Surrogate-model predictions

[ML-predicted HSE06] InP, Ga on the P site neighboring Ca on the In site: E_bind for neutral pair from neutral constituents (> 0 is attractive) = 1.18 eV
[ML-predicted HSE06] Si, vacancy-assisted diffusion of substitutional Hf on Si sites, charge state 0: migration barrier = 2.4 eV
[surrogate r2SCAN] In2O3 in Ia-3, diffusion of interstitial Cl, bixbyite, charge state +3: migration barrier = 1.65 eV
[ML-estimated HSE06] SiO2 in P3221, diffusion of interstitial C, α-quartz, charge state -2: migration barrier = 2.06 eV
[surrogate HSE06] AlAs, vacancy-assisted diffusion of substitutional W on Al sites, charge state 0: migration barrier = 2.29 eV
[ML-predicted HSE06] monoclinic ZrO2, Ni interstitial neighboring the Fe interstitial: E_bind for (Fe_i–Ni_i)^•• from Fe_i^• + Ni_i^• (> 0 is attractive) = 0.07 eV
[estimated HSE06] HfSiO4 in I41/amd, Mn on Si's site next to interstitial Hf: E_bind for (Mn_Si–Hf_i)′′ from Mn_Si′′ + Hf_i^× (> 0 is attractive) = 2.79 eV
[ML-predicted HSE06] HfZrO4 in Pc, Li interstitial neighboring W on the Hf site, chemically ordered alloy: E_bind for (W_Hf–Li_i)^•• from W_Hf^• + Li_i^• (> 0 is attractive) = 0.08 eV
[surrogate HSE06] SiC in P63mc, Y migration by the vacancy mechanism, 4H, on C's site, paired with a vacancy of C, charge -2: migration barrier = 4.31 eV
[ML-HSE06] Ge, vacancy-assisted diffusion of substitutional O on Ge sites, charge state -2: migration barrier = 1.29 eV
[ML-estimated HSE06] β-Si3N4, N vacancy neighboring Lu on the Si site (remark: shallow levels aren't counted): ε(2+/0) − Ev = 1.22 eV
[ML-HSE06] zinc-blende SiGe in F-43m, Be on the Ge site neighboring Be on the Ge site, chemically ordered alloy (remark: shallow levels aren't counted): ε(2−/4−) − Ev = 0.46 eV
[ML-estimated HSE06] alpha-Al2O3 in R-3c, Li on the Al site neighboring Cd on the Al site: E_bind for (Cd_Al–Li_Al)′′ from Cd_Al′ + Li_Al′ (> 0 is attractive) = 0.01 eV
[surrogate HSE06] monoclinic HfO2 in P21/c, C on O's site next to W on Hf's site: E_bind for (C_O–W_Hf)^•••••• from C_O^•••• + W_Hf^•• (> 0 is attractive) = -0.85 eV
[ML-estimated HSE06] InGaZnO4 in P2/m, Ti on the Zn site neighboring Be on the In site, chemically ordered alloy: E_bind for (Be_In–Ti_Zn)^•• from Be_In^× + Ti_Zn^•• (> 0 is attractive) = 0.17 eV
[surrogate HSE06] monoclinic Ga2O3, Mo on the Ga site neighboring Hf on the Ga site (remark: shallow levels aren't counted): ε(2+/+) − Ev = 2.75 eV
[surrogate HSE06] rhombohedral LaAlO3, F interstitial neighboring Ga on the La site: E_bind for (Ga_La–F_i)^•• from Ga_La^• + F_i^• (> 0 is attractive) = 0.92 eV
[surrogate HSE06] 2H-MoS2, Li interstitial neighboring P on the S site: E_bind for neutral pair from neutral constituents (> 0 is attractive) = 2.02 eV
[surrogate HSE06] hexagonal La2O3 in P-3m1, Cu interstitial neighboring Mn on the La site: E_bind for (Mn_La–Cu_i)^•••• from Mn_La^•• + Cu_i^•• (> 0 is attractive) = 0.12 eV
[ML-predicted r2SCAN] YF3 in Pnma, diffusion of interstitial Pt, orthorhombic, charge state +2: migration barrier = 1.98 eV
[ML-predicted HSE06] BN in F-43m, In on B's site next to interstitial vanadium (V, which isn't a vacancy) (remark: shallow levels aren't counted): ε(+/0) − Ev = 4.23 eV
[ML-predicted r2SCAN] NiSi in Pnma, vacancy-assisted diffusion of substitutional Be on Ni sites, orthorhombic: migration barrier = 2.1 eV
[ML-HSE06] rutile SnO2 in P42/mnm, Br on O's site next to a vacancy of Sn: E_bind for neutral pair from neutral constituents (> 0 is attractive) = 4.42 eV
[estimated HSE06] wurtzite AlN in P63mc, Cl on N's site next to Si on N's site: E_bind for Fermi level at the valence band maximum (> 0 is attractive) = -2.25 eV